Machine-learning estimates, not calculations

compound, method, remark, work of separation [J/m²]
Pm-3m LaSn3(110) on P42/nmc Nb4O5(100), ML-r2SCAN+rVV10, -, 3
hexagonal CdS(11-20)/InSbS3(001) interface, ML-r2SCAN+rVV10, -, 0.2
HgF2(110)/NaCl(110) interface, ML-r2SCAN+rVV10, -, 0.9
TaSb2(20-1)/W2B(101) interface, ML-r2SCAN+rVV10, -, 2.8
YbHg(111)/Ti8C5(01-12) interface, ML-r2SCAN+rVV10, -, 2
HfB2(0001)/LaOF(101) interface, ML-r2SCAN+rVV10, this method failed a lab check: work of separation, 1.7
I4/mcm Zr2Ni(101) on P63/mmc Re(0001), ML-r2SCAN+rVV10, -, 4.3
Cmcm DyCl3(021) on Fm-3m SrTe(100), ML-r2SCAN+rVV10, -, 0.3